Rough figures, taken from calculations and perturbed at random.

The approximate r2SCAN data give the 3D migration energy Em (upper bound) for Cr migration by the interstitial mechanism in SiC (P63mc, 4H, charge 0) (remark: At the highest saddle the closed shell isn't the lowest electronic state; If the spin changes on the way, to 2 unpaired electrons, the barrier in r2SCAN in the smaller cell could be as low as 3.01 eV; If the spin changes on the way, to 4 unpaired electrons, the barrier in r2SCAN could be as low as 2.60 eV; If the spin changes on the way, to 4 unpaired electrons, the barrier in HSE06 could be as low as 2.50 eV) as about 4.41 eV.
The approximate HSE06 + SOC data give the segregation energy relative to the bulk for substitutional Al on Si site 1 of plane 4, with 4 Si nearest neighbors, in sample 14 of an amorphous Ti0.50Si0.50 contact to Si as about -1.0 eV.
For O-vacancy-assisted migration of O-site N in zircon-type ZrSiO4 (I41/amd, 1+ charge state) (remark: In r2SCAN a form with the empty site further from the guest, or the host further rearranged, lies up to 0.5 eV below the lowest compact form; The r2SCAN search in 96 sites also met a path whose top is at only about 1.8 eV), the peak energy of the highest guest-atom jump expected from approximate HSE06 is about 2.11 eV.
For Cl hopping between interstitial positions in anatase TiO2 (I41/amd, 1- charge state), the E_mig within the (0 0 1) plane expected from approximate r2SCAN is about 0.6 eV.
The entry for Mn migration by the interstitial mechanism in InGaAs2 (P-4m2, ordered zinc-blende, charge +2, unpaired electrons: 5) records the approximate HSE06 E_mig within the (0 0 1) plane as 0.89 eV.
Going by approximate HSE06, the metastable (0/1-) level's depth below the conduction band minimum for a Zr substitutional on Hf complexed with a Cu interstitial defect in baddeleyite-type HfO2 should be about 0.82 eV.
Method: approximate r²SCAN with HSE06 band edges; property: hole barrier height; structure: ZrNi2Ga on InAlAs2(110) (remark: this method failed its lab check); value: about 1.3 eV.
